Nb₂ReGe in I-4 / ML-DFT (r2SCAN) / ρλ product along the best axis 22 ×10⁻¹⁶ Ω m²